Estimates from a network trained on simulations for possibly hypothetical materials (not first-principles results).

Task: estimate the ML-DFT (r2SCAN) result for amorphous Zr14.9W10.1Pb7.5O67.5 (remark: a learned potential made the glass).
Answer: static relative permittivity 17.7

Q: What does ML-DFT (r2SCAN) give for amorphous Al16.6Si11.4B6.6P2.2O63.2 (remark: a learned potential made the glass)?
A: The static relative permittivity is 5.19.

Q: What does ML-DFT (r2SCAN) give for amorphous GeSiTe (atomic ratio Ge:Si:Te = 23:18:59) (remark: a learned potential made the glass)?
A: The static relative permittivity is 17.3.

Q: What does ML-DFT (r2SCAN) give for amorphous In26Ba6.9W5.3O61.8 (remark: a learned potential made the glass)?
A: The static relative permittivity is 16.2.

Task: estimate the ML-DFT (r2SCAN) result for amorphous MgCN (atomic ratio Mg:C:N = 57:15:28, ρ = 2.588 g/cm³) (remark: a learned potential made the glass).
Answer: static relative permittivity 13.0

Task: estimate the ML-DFT (r2SCAN) result for amorphous Si55Al29Mg16 oxide (remark: a learned potential made the glass).
Answer: static relative permittivity 5.78

Q: What does ML-DFT (r2SCAN) give for amorphous In26.7Al11.3Zn2.4O59.5 (remark: a learned potential made the glass)?
A: The static relative permittivity is 13.9.

Q: What does ML-DFT (r2SCAN) give for amorphous ZrGaAsSe (atomic ratio Zr:Ga:As:Se = 29:12:20:39) (remark: a learned potential made the glass)?
A: The static relative permittivity is 20.3.

Q: What does ML-DFT (r2SCAN) give for amorphous Al48Si44Y8 oxynitride with 73% N (remark: a learned potential made the glass)?
A: The static relative permittivity is 10.2.

Q: What does ML-DFT (r2SCAN) give for amorphous La15.3Si13.2P6.3O65.2 (remark: a learned potential made the glass)?
A: The static relative permittivity is 12.2.

Q: What does ML-DFT (r2SCAN) give for amorphous Si10.9W9.8Ta8O71.3 (remark: a learned potential made the glass)?
A: The static relative permittivity is 8.6.

Q: What does ML-DFT (r2SCAN) give for amorphous ZrNH (atomic ratio Zr:N:H = 51:17:32, ρ = 1.798 g/cm³) (remark: a learned potential made the glass)?
A: The static relative permittivity is 16.2.

Task: estimate the ML-DFT (r2SCAN) result for amorphous Al29.7Ba6.1Si3.7Sr1.2O59.3 (remark: a learned potential made the glass).
Answer: static relative permittivity 8.9

Q: What does ML-DFT (r2SCAN) give for amorphous Ga20.8Al19.2O60 (remark: a learned potential made the glass)?
A: The static relative permittivity is 10.0.

Task: estimate the ML-DFT (r2SCAN) result for amorphous Si–La–O–N (34.4 at.% Si, 6.5 at.% La, 20.1 at.% O and 39 at.% N) (remark: a learned potential made the glass).
Answer: static relative permittivity 10.7

Task: estimate the ML-DFT (r2SCAN) result for amorphous Si97B3 oxide (remark: a learned potential made the glass).
Answer: static relative permittivity 3.74